Surrogate-model predictions

Ce (001)/Pd$_{2}$Si (10$\bar{1}$1) was studied in ML-estimated r2SCAN+rVV10 (remark: this method has passed no lab check, and failed one on pairs that react), where its ideal work of separation equals 3.1 J/m².

Within ML-estimated r2SCAN+rVV10, a P6/mmm HfB$_{2}$ (10$\bar{1}$1)/R$\bar{3}$m B (10$\bar{1}$1) junction (remark: this method failed a lab check: work of separation) is found to have an ideal work of separation of 3.8 J/m².